Machine-learning estimates for materials that may not exist.

Calculations on SnO monolayer/Mg (10-10) with ML-r2SCAN+rVV10 with HSE06 band edges (remark: this method failed a lab check) yield a barrier height ΦBn of 1.5 eV.

With ML-r2SCAN+rVV10 with HSE06 band edges, we obtain for monolayer InSe on CoSi2(110) (remark: this method failed a lab check) a barrier height ΦBn of 0.5 eV.

Calculations on Bi2Te3 monolayer/Re (0001) with ML-r2SCAN+rVV10 with HSE06 band edges (remark: this method failed a lab check) yield a barrier height ΦBn of -0.8 eV.

With ML-r2SCAN+rVV10 with HSE06 band edges, we obtain for PtS2 monolayer/1T-TaS2 (remark: this method failed a lab check) a barrier height ΦBn of 1.0 eV.

Calculations on PbI2 monolayer/Mg (0001) with ML-r2SCAN+rVV10 with HSE06 band edges (remark: this method failed a lab check) yield a barrier height ΦBn of -0.3 eV.

With ML-r2SCAN+rVV10 with HSE06 band edges, we obtain for WSSe monolayer (Se side down)/NiTe2 (remark: this method failed a lab check) a barrier height ΦBn of 1.2 eV.

Calculations on SnSe2 monolayer/IrO2 (110) with ML-r2SCAN+rVV10 with HSE06 band edges (remark: this method failed a lab check) yield a barrier height ΦBn of 0.5 eV.

Calculations on SnS2 monolayer/Ru (0001) with ML-r2SCAN+rVV10 with HSE06 band edges (remark: this method failed a lab check) yield a barrier height ΦBn of 0.8 eV.

Calculations on GaTe monolayer/Os (0001) with ML-r2SCAN+rVV10 with HSE06 band edges (remark: this method failed a lab check) yield a barrier height ΦBn of 0.7 eV.

Calculations on MoS2 monolayer/NiSi2 (111) with ML-r2SCAN+rVV10 with HSE06 band edges (remark: this method failed a lab check) yield a barrier height ΦBn of 0.5 eV.

Calculations on WSSe monolayer (S side down)/Zn (0001) with ML-r2SCAN+rVV10 with HSE06 band edges (remark: this method failed a lab check) yield a barrier height ΦBn of 0.4 eV.

With ML-r2SCAN+rVV10 with HSE06 band edges, we obtain for monolayer TiS3 on Os(0001) (remark: this method failed a lab check) a barrier height ΦBn of 0.1 eV.

Calculations on PdSe2 monolayer/TaC (100) with ML-r2SCAN+rVV10 with HSE06 band edges (remark: this method failed a lab check) yield a barrier height ΦBn of 0.8 eV.

Calculations on PbI2 monolayer/Td-WTe2 with ML-r2SCAN+rVV10 with HSE06 band edges (remark: this method failed a lab check) yield a barrier height ΦBn of 0.4 eV.

With ML-r2SCAN+rVV10 with HSE06 band edges, we obtain for monolayer BiOCl on AuIn2(111) (remark: this method failed a lab check) a barrier height ΦBn of -0.3 eV.

Calculations on ZrS2 monolayer/Hf (10-10) with ML-r2SCAN+rVV10 with HSE06 band edges (remark: this method failed a lab check) yield a barrier height ΦBn of 0.6 eV.

Calculations on monolayer MoTe2 on Bi(01-12) with ML-r2SCAN+rVV10 with HSE06 band edges (remark: this method failed a lab check) yield a barrier height ΦBn of 0.5 eV.

With ML-r2SCAN+rVV10 with HSE06 band edges, we obtain for GaS monolayer/Zr (0001) (remark: this method failed a lab check) a barrier height ΦBn of 1.7 eV.

With ML-r2SCAN+rVV10 with HSE06 band edges, we obtain for monolayer WSi2N4 on Sc(10-10) (remark: this method failed a lab check) a barrier height ΦBn of 0.1 eV.

With ML-r2SCAN+rVV10 with HSE06 band edges, we obtain for InSe monolayer/Ir (110) (remark: this method failed a lab check) a barrier height ΦBn of 0.7 eV.

With ML-r2SCAN+rVV10 with HSE06 band edges, we obtain for h-BN monolayer/Sc (0001) (remark: this method failed a lab check) a barrier height ΦBn of 1.6 eV.

With ML-r2SCAN+rVV10 with HSE06 band edges, we obtain for BiOBr monolayer/Ta (111) (remark: this method failed a lab check) a barrier height ΦBn of -0.7 eV.

With ML-r2SCAN+rVV10 with HSE06 band edges, we obtain for WSSe monolayer (S side down)/HfSiS (remark: this method failed a lab check) a barrier height ΦBn of 0.8 eV.

With ML-r2SCAN+rVV10 with HSE06 band edges, we obtain for SnS monolayer/TiN (100) (remark: this method failed a lab check) a barrier height ΦBn of 0.3 eV.